At the ML-HSE06+SOC level, the junction between ZnTe and Al₀.₅Ga₀.₅As₀.₅Sb₀.₅ on a (110) Ge substrate (remark: this method failed a lab check) shows a hole barrier from the first layer into the second layer of -0.12 eV.
According to ML-HSE06+SOC, the junction between Al₀.₂₅Ga₀.₇₅As and GaAs on a (110) GaAs substrate (remark: this method failed a lab check) has a hole barrier from the first layer into the second layer of -0.14 eV.
At the ML-HSE06+SOC level, In0.375Al0.5Ga0.125As0.1875P0.8125/Si0.25Ge0.75 on Si0.5Ge0.5(001) (remark: this method failed a lab check) shows a hole barrier from the first layer into the second layer of -0.92 eV.
According to ML-HSE06+SOC, the junction between ZnTe and Zn₀.₁₈₇₅Cd₀.₈₁₂₅Se₀.₉₃₇₅Te₀.₀₆₂₅ on a (110) Ge substrate (remark: this method failed a lab check) has a hole barrier from the first layer into the second layer of 0.84 eV.
According to ML-HSE06+SOC, the junction between Al₀.₅Ga₀.₅As and Al₀.₈₇₅Ga₀.₁₂₅Sb on a (001) In₀.₂₅Al₀.₇₅As substrate (remark: this method failed a lab check) has a hole barrier from the first layer into the second layer of -0.84 eV.
According to ML-HSE06+SOC, the junction between In₀.₈₁₂₅Al₀.₁₂₅Ga₀.₀₆₂₅P and In₀.₇₅Al₀.₂₅As₀.₇₅P₀.₂₅ on a (001) In₀.₂Ga₀.₈As substrate (remark: this method failed a lab check) has a hole barrier from the first layer into the second layer of -0.41 eV.
At the ML-HSE06+SOC level, the junction between ZnTe and In₀.₁₈₇₅Ga₀.₈₁₂₅As on a (001) GaAs substrate (remark: this method failed a lab check) shows a hole barrier from the first layer into the second layer of 0.28 eV.
According to ML-HSE06+SOC, the junction between AlSb and Al₀.₃₁₂₅Ga₀.₆₈₇₅As₀.₀₆₂₅Sb₀.₉₃₇₅ on a (001) In₀.₈₇₅Al₀.₁₂₅As substrate (remark: this method failed a lab check) has a hole barrier from the first layer into the second layer of -0.27 eV.
At the ML-HSE06+SOC level, the junction between Zn₀.₁₈₇₅Mg₀.₈₁₂₅S and Hg₀.₂₅Mg₀.₇₅S on a (001) In₀.₁₈₇₅Al₀.₈₁₂₅P substrate (remark: this method failed a lab check) shows a hole barrier from the first layer into the second layer of -0.47 eV.
According to ML-HSE06+SOC, the junction between AlAs₀.₂₅Sb₀.₇₅ and In₀.₀₆₂₅Al₀.₉₃₇₅As₀.₅₆₂₅Sb₀.₄₃₇₅ on a (001) GaSb substrate (remark: this method failed a lab check) has a hole barrier from the first layer into the second layer of 0.08 eV.
At the ML-HSE06+SOC level, the junction between In₀.₃₁₂₅Ga₀.₆₈₇₅As₀.₂₅P₀.₇₅ and GaAs₀.₀₆₂₅P₀.₉₃₇₅ on a (001) AlP substrate (remark: this method failed a lab check) shows a hole barrier from the first layer into the second layer of 0.29 eV.
According to ML-HSE06+SOC, the junction between MgSe₀.₁₈₇₅Te₀.₈₁₂₅ and Cd₀.₃₁₂₅Mg₀.₆₈₇₅Te on a (001) CdTe substrate (remark: this method failed a lab check) has a hole barrier from the first layer into the second layer of -0.22 eV.